However they are worded, all statements below give machine-learned estimates of the named method's results, not calculations or measurements. Some random noise has been added.

Note that the estimated r2SCAN interface segregation energy (referenced to the dopant inside the semiconductor, negative if the best interface site attracts it) for the LaSi2 (ThSi2 type)/SiGe(110) interface with one C atom in place of a host Si atom (remark: an idealized interface) is -0.9 eV.
System: a nearest-neighbor Au(i)–Sc(Si) pair in zinc-blende Si0.5Ge0.5 (F-43m, ordered alloy); functional: estimated HSE06; binding energy (positive if they attract) (between neutral defects): 2.50 eV.
The estimated HSE06 binding energy of the complex (neutral defects, isolated defects minus complex) for a complex of zinc-site boron and oxygen-site phosphorus in wurtzite ZnO (P6_3mc) is 1.9 eV.
If estimated HSE06 is used for an interstitial Li atom paired with Pd at the Ca position in cubic CaF2, the resulting Eb (neutral pair from neutral constituents, > 0 is attractive) is about 2.7 eV.
For reference, the estimated HSE06 binding energy Eb for neutral defects (energy cost of separating the pair) for the nickel–palladium complex (Ni_Al–Pd_i) in θ-Al2O3 (C2/m) is 1.2 eV.
Method: estimated HSE06; property: neutral complex binding energy; structure: a single P atom replacing Mo paired with a vacancy left by a missing Se atom at nearest-neighbour distance in 1L MoSe2; value: 2.68 eV.
Method: estimated HSE06; property: interstitial trapping energy; structure: the H_i defect trapped by the vacancy-centred Al3V cluster in α-germanium (remark: all defects neutral); value: about 1.9 eV.
Using estimated r2SCAN, we find that the work of separation after relaxation for an overlayer of Cu(111) on TaN-terminated TaN(11-21) (ε-TaN type) with 4.3 atoms of P per square nanometre at the buried interface (remark: not checked against measurements) is 1.80 J m⁻².
Evaluating the Eb (neutral pair from neutral constituents, isolated defects minus complex) for a pair made of gallium replacing hafnium and tellurium replacing oxygen in hafnon (HfSiO4) with estimated HSE06 gives 3.3 eV.
Property: interstitial-to-cluster binding energy; system: the complex formed when an interstitial Ni atom joins a vacancy whose nearest neighbours include three Ga in silicon (remark: all defects neutral); estimated HSE06 value: 1.8 eV.
With exchange and correlation described by estimated HSE06, the total binding energy for a cluster of one Ga and one B substituted next to a vacancy in diamond-cubic Ge (Fd-3m) (remark: all defects neutral) is about 0.37 eV.
The dopant segregation energy (best interface site relative to the semiconductor interior, negative if the interface is preferred) obtained with estimated r2SCAN for interstitial Mo located at the Si(001)/Ni5Ga3 (relaxed from COD 1523251) boundary (remark: an idealized interface) is -2.53 eV.
For a system consisting of EuSi2 on Ge(110) with substitutional Sn at the interface (remark: an idealized interface), the estimated r2SCAN segregation energy per dopant atom is -0.6 eV.
